Output of a DFT surrogate for possibly hypothetical materials

Calculations on the (100) surface of Ag2 Br1 Ho1 Te2 [Cmc21] (from the bulk band edges) with ML-HSE06 (remark: 4f levels left out) yield an ionization potential of 5.79 eV. With ML-r²SCAN, we obtain for the (212) surface of Cu1 Np3 O10 Sc1 Th1 [P42/mmc] (from the bulk band edges) an ionization potential of 4.00 eV. Calculations on the (100) surface of Be1 S4 Zn3 [I-42m] (from the bulk band edges) with ML-HSE06 yield an ionization potential of 6.84 eV. Calculations on the (001) surface of H1 O2 P1 [P212121] (from the bulk band edges) with ML-r²SCAN yield an ionization potential of 7.79 eV.